Properties predicted by machine learning:

Compound	Space group	Theory	ε_s
Ga7TlO12	P-1	ML-r²SCAN	13
Mg3Hg3As2S8	Pna21	ML-r²SCAN	12
dilithium carbonate	C2/c	ML-r²SCAN	5.1
gallium chromium oxide (GaCr₃O₉)	Cc	ML-r²SCAN+U and HSE06	8
CaGaO(BO₃)	Ccc2	ML-r²SCAN	7
disilver sulfide	C222₁	ML-r²SCAN	13
potassium indium double tungstate	P-3m1	ML-r²SCAN	6.3
CsNp2O7	P2/m	ML-r²SCAN	12
Cs2RbAl3F12	R-3m	ML-r²SCAN	7
GaAl₂(AsO₄)₃	C2	ML-r²SCAN	5.3
BaGe(PO4)2	C2/m	ML-r²SCAN	9
Li2YScCO2	R3m	ML-r²SCAN	49
LaPrF6	P321	ML-r²SCAN and r²SCAN+rVV10	13
silver cadmium indium sulfide (AgCd₂InS₄)	I-42m	ML-HSEsol	9
SnGeWO₆	P4₂nm	ML-r²SCAN and HSE06	17
caesium tin bromide	Pnma	ML-r²SCAN and r²SCAN+rVV10	20
vanadium nickel tungsten oxide (V₂Ni₉W₂O₂₁)	P2₁2₁2₁	ML-r²SCAN+U, with HSE06's ε∞	12
Cs3K3Si5Pb5O23	P21/m	ML-r²SCANh	10
CsBaAs	F-43m	ML-r²SCAN	13
SrZrIn₂SiO₈	C2/c	ML-HSE	16
strontium neodymium tantalum oxide (Sr₂NdTaO₆)	P2₁/c	ML-r²SCAN	30
caesium chromium tribromide	C2/c	ML-r²SCAN+U+rVV10 and HSE06	7
FrUF6	R-3	ML-r²SCAN+U and HSE06	6.4
rubidium cadmium palladium bromide (Rb₂Cd₂PdBr₈)	C2/m	ML-r²SCAN and r²SCAN+rVV10	7